Surrogate-model predictions

- monoclinic HfO2, nearest-neighbor pair of a F_i interstitial and rhenium replacing a hafnium atom: ML-HSE06 equilibrium binding energy at mid-gap 0.36 eV